| Formula | Space group | Case | Theory | Remark | Result |
|---|---|---|---|---|---|
| Li-Mg-In compound Li3Mg2In3 | P-4m2 | neutral point defect V_Mg, Mg-rich | ML-r2SCAN meta-GGA | - | ΔE_f 0.76 eV |
| amorphous Ta56Si33Hf11 oxide | - | - | ML-r2SCAN with HSE06's shift | a learned potential made the glass; this method failed a lab check | predicted E_Tauc 4.96 eV |
| TiN(001)/YVO4(110) (zircon type) | - | - | ML-r2SCAN+rVV10 with HSE06 band edges | - | n-SBH 0.21 eV |
| amorphous As10In14Se76 | - | - | ML-r2SCAN with HSE06's shift | a learned potential made the glass; this method failed a lab check | predicted E_Tauc 1.34 eV |
| Co-Fe-Al compound CoFe2Al2 | C2/m | - | ML-r2SCAN meta-GGA | - | shear elastic modulus 81 GPa |
| TaRu on a Si(111) substrate, with segregated Sn | - | - | ML-r2SCAN meta-GGA | - | interfacial energy per unit area (γ_int) 0.05 J m-2 |
| GeCa3O4 | I-42m | - | ML-r2SCAN meta-GGA | - | shear elastic modulus 35.9 GPa |
| tetragonal Ba2Nb5O9(001)/Al(111) (Fd-3m) contact | - | - | ML-r2SCAN+rVV10 with HSE06 band edges | this method failed a lab check | n-SBH 0.71 eV |
| Al7V7Se11S29 | Cmc21 | - | ML-r2SCAN+rVV10 | - | CBM effective mass 7.0 m₀ |
| YGa7N8 (yttrium gallium nitride) | Cm | point defect C_N, in the growth environment that most promotes this defect | ML-r2SCAN with HSE06 band edges | further charges may be stable | midgap formation energy 1.76 eV |
| amorphous Ga0.6Ge0.4O1.7 on InAlAs2 | - | - | ML-r2SCAN with hybrid band edges | a learned potential made the glass; this method failed a lab check | electron injection barrier -0.03 eV |
| Nd-Ru-Al compound Nd2Ru3Al9 | Cmcm | Al–Ru antisite pair, charge: 0 | ML-r2SCAN meta-GGA | - | formation energy of a pair of neighbouring anti-site defects 1.44 eV |
| CrSnF7 (chromium tin fluoride) | Pnma | - | ML-r2SCAN+U and HSE06 | - | static relative permittivity 5.60 |
| Ba(AsF6)F | P-1 | point defect K_Ba | ML-r2SCAN with HSE06 band edges | further charges may be stable | trap level E_t − E_v (0/-1) 2.02 eV |
| Y6Sc3GaSiPd4Pt | C2/m | - | ML-r2SCAN meta-GGA | - | E_form -0.84 eV per atom |
| Y6AlGe | Amm2 | - | ML-r2SCAN meta-GGA | - | plasma frequency ω_p 1.60 eV |
| amorphous Si0.9Al0.1O1.19N0.51/GaN | - | - | ML-r2SCAN with hybrid band edges | a learned potential made the glass; this method failed a lab check | electron injection barrier 3.38 eV |
| ScAu on β-Ga2O3(001) | - | - | ML-r2SCAN meta-GGA | - | interfacial energy per unit area (γ_int) -3.58 J m-2 |
| Na(110) on AlF3(10−10) (rhombohedral trifluoride structure) | - | - | ML-r2SCAN+rVV10 with HSE06 band edges | - | n-SBH 1.83 eV |
| KNdSiS4 | P21 | - | ML-r2SCAN and r2SCAN+rVV10 | - | ε_∞ 4.39 |
| Sc-Pd-Sn compound Sc5Pd4Sn | P4/mmm | (112) surface plane | an ML model of the study of adsorption in HSE06 (starting from r2SCAN's structures) | - | O adsorption energy (HSE06) -2.54 eV |
| amorphous Sr0.6Ga0.4O1.4/GaN | - | - | ML-r2SCAN with hybrid band edges | a learned potential made the glass; this method failed a lab check | electron injection barrier 1.28 eV |
| MgIr2 on a GaAs(001) substrate | - | - | ML-r2SCAN meta-GGA | - | interfacial energy per unit area (γ_int) 0.65 J m-2 |
| Hf2Ni on Ge(001) | - | - | ML-r2SCAN with HSE06 band edges | this method failed a lab check | n-SBH 0.46 eV |